Approximate values: calculated results with some random noise added.

For a defect pair of a substitutional beryllium impurity at the indium site and a substitutional beryllium impurity at the indium site in InP (remark: the host may rearrange around Be_In–Be_In(0)), the complex binding energy (positive means attraction) for neutral pair from neutral constituents expected from approximate DFT-HSE06 is about 0.3 eV.
Within approximate DFT-HSE06, the complex binding energy (positive means attraction) for neutral pair from neutral constituents for a defect pair of a substitutional barium impurity at the hafnium site and interstitial lithium in monoclinic HfO$_{2}$ (remark: the host may rearrange around Ba_Hf(0)) comes to about 3.91 eV.
Modelling Hf on In's site next to Sn on In's site in bixbyite In2O3 (Ia-3) with approximate DFT-HSE06, one finds that the complex binding energy (positive means attraction) for neutral pair from neutral constituents is -0.45 eV.
The approximate DFT-HSE06 complex binding energy (positive means attraction) for neutral pair from neutral constituents for a defect pair of substitutional indium and interstitial fluorine in Ge is about 0.8 eV.
